Estimates for ideal, clean interfaces

TiN (100) on a TiSe (10-10) substrate / estimated r2SCAN+rVV10 / work per unit area to separate the interface into two free surfaces: 0.7 J/m²